Rough figures, taken from calculations and perturbed at random

| crystal | symmetry | system | functional | result |
|---|---|---|---|---|
| SiC | P63mc | Al migration by the interstitial mechanism, 4H, charge +1 | approximate HSE06 hybrid DFT | migration energy in the (0 0 1) plane 1.2 eV |
| bcc W | - | diffusion of interstitial B | approximate r2SCAN meta-GGA | energy barrier for three-dimensional migration 1.95 eV |